Source of all values: a machine-learned model estimating the named method's output, not calculations or measurements. Some random noise has been added.

For a system consisting of a single Ru interstitial at the interface of Gd5Si3 on Ge(111) (remark: an idealized interface), the ML-predicted r2SCAN meta-GGA interface segregation energy is -3.6 eV.
Q: What is the ML-predicted r2SCAN meta-GGA bulk-to-interface transfer energy (dopant energy at the best interface site minus that in the semiconductor) for an extra Nb atom between lattice sites at the SiGe(001) face beneath a layer of YSn3 (relaxed from COD 4343790) (remark: an idealized interface)? A: about -1.4 eV.
The ML-predicted r2SCAN meta-GGA data give the bulk-to-interface transfer energy (dopant energy at the best interface site minus that in the semiconductor) for Cr at an interstitial site at the Re/Si(111) interface (remark: an idealized interface) as about -2.2 eV.
According to ML-predicted HSE06 hybrid DFT, the association energy (> 0 is attractive) for neutral pair from neutral constituents for Sb on O's site next to interstitial Ru in anatase TiO2 (I41/amd) equals 1.7 eV.
The complex binding energy (neutral defects, energy cost of separating the pair) obtained with ML-predicted HSE06 hybrid DFT for Bi on O's site next to interstitial Li in tetragonal SrTiO3 (I4/mcm) is about 1.9 eV.
In this work, the interface segregation energy (lowest-energy interface site minus semiconductor bulk site) for the Cl_i defect placed at the Zr5Si3-on-Ge(110) interface (remark: an idealized interface) at the ML-predicted r2SCAN meta-GGA level is -4.0 eV.
Within ML-predicted r2SCAN meta-GGA, the interfacial work of separation (both surfaces relaxed, impurity retained by the one that binds it more strongly) for an interface holding C at 0.44 monolayer coverage between Cu(111) and TiSi-terminated Ti5Si3(0001) (Mn5Si3 type) (remark: not checked against measurements) comes to 2.1 J/m2.
Note that the ML-predicted r2SCAN meta-GGA best-site segregation energy for one Zn atom in place of a host Ge atom at the Li/Ge(001) interface (remark: an idealized interface) is -1.3 eV.
For Ca on the W sublattice and a single Pd adatom side by side in monolayer WS2 (remark: all defects neutral), ML-predicted HSE06 hybrid DFT gives the pairwise binding energy as about 2.15 eV.
